Machine-learning estimates for possibly hypothetical materials (not calculations)

- amorphous boron zirconium oxynitride (B₀.₆₅Zr₀.₃₅O₁.₁₃₇N₀.₃₅₉): ML-r2SCAN+rVV10 (remark: a learned potential made the glass) Young's modulus 94 GPa